- LiFeV(PO₄)₂(OH)₂ [P1]: ML-r²SCAN+U effective mass of holes 7.0 m0
- rhombohedral LaCuO₂(011̄2) on a rhombohedral magnesium titanate (0001) substrate, lattice match 2: ML-r²SCAN+rVV10 with HSE06 band edges valence band lineup (LaCuO₂ measured from MgTiO₃) 2.05 eV
- Mn-Sn compound Mn₅Sn [P6̄2m]: ML-DFT-r2SCAN predicted bandgap energy 0.00 eV
- CsNa₂Sb (cesium sodium antimonide) [Fm3̄m]: ML-r²SCAN and r²SCAN+rVV10 ion-clamped dielectric constant 6.87